Estimates from a network trained on simulations for known or invented materials (not first-principles results):

KHV2O6 (C2/c), at 300 K; ML-DFT-r2SCAN; median τ_ph (heat carriers): 1.33 ps
cubic CsSbO3 (Fd-3m), T = 300 K; ML-DFT-r2SCAN; median τ_ph (heat carriers): 4.5 ps